junction between YScO3 and YInO3 grown on SrTiO3(001) / an ML model of a dielectric-dependent hybrid with spin–orbit coupling (remark: this method failed a lab check) / valence band offset ΔE_v (positive if lower in the second layer): -0.20 eV